Within ML-r2SCAN+rVV10 with HSE06 band edges, Ru(0001) on Mg2SiO4(100) (olivine structure) is found to have an n-type Schottky barrier of 3.43 eV.
Within ML-r2SCAN+rVV10 with HSE06 band edges, Sb(0001) on top of AlPO4(10−12) (berlinite structure) is found to have an n-type Schottky barrier of 2.64 eV.
Within ML-r2SCAN+rVV10 with HSE06 band edges, Pd(111) on top of GaN(10−10) (wurtzite structure) is found to have an n-type Schottky barrier of 1.77 eV.
Within ML-r2SCAN+rVV10 with HSE06 band edges, Ca(001) on top of MgTiO3(0001) (ilmenite structure) is found to have an n-type Schottky barrier of 0.45 eV.
Within ML-r2SCAN+rVV10 with HSE06 band edges, Na(110) on top of CaO(110) (rock salt structure) is found to have an n-type Schottky barrier of 1.45 eV.
Pb(111) on top of SiO2(110) (rutile structure) was studied in ML-r2SCAN+rVV10 with HSE06 band edges, where its n-type Schottky barrier equals 2.66 eV.
Within ML-r2SCAN+rVV10 with HSE06 band edges, Ni(111) on top of WO3(−101) (monoclinic tungsten trioxide structure) is found to have an n-type Schottky barrier of 0.00 eV.
Within ML-r2SCAN+rVV10 with HSE06 band edges, RuAl(110) on NaTaO3(001) (orthorhombic perovskite structure) is found to have an n-type Schottky barrier of 0.34 eV.
Within ML-r2SCAN+rVV10 with HSE06 band edges, Ru(0001) on top of Mg-terminated KMgF3(001) (cubic perovskite structure) is found to have an n-type Schottky barrier of 4.68 eV.
TiN(001) on top of ZrO2(110) (polar orthorhombic hafnia structure) was studied in ML-r2SCAN+rVV10 with HSE06 band edges, where its n-type Schottky barrier equals 1.53 eV.
Pb(111) on top of Y2SiO5(001) (X2 oxyorthosilicate structure) was studied in ML-r2SCAN+rVV10 with HSE06 band edges, where its n-type Schottky barrier equals 3.17 eV.
V(110) on top of Sn-terminated SrSnO3(010) (orthorhombic perovskite structure) was studied in ML-r2SCAN+rVV10 with HSE06 band edges, where its n-type Schottky barrier equals 0.07 eV.
Within ML-r2SCAN+rVV10 with HSE06 band edges, Ni(111) on ZnTiO3(10−14) (ilmenite structure) is found to have an n-type Schottky barrier of 1.51 eV.
In(101) on top of HfGeO4(001) (scheelite structure) was studied in ML-r2SCAN+rVV10 with HSE06 band edges, where its n-type Schottky barrier equals 1.41 eV.
Na(110) on BaWO4(001) (scheelite structure) was studied in ML-r2SCAN+rVV10 with HSE06 band edges, where its n-type Schottky barrier equals 0.76 eV.
Within ML-r2SCAN+rVV10 with HSE06 band edges, Cr(110) on Si-ended La2SiO5(010) (X1 oxyorthosilicate structure) is found to have an n-type Schottky barrier of 1.84 eV.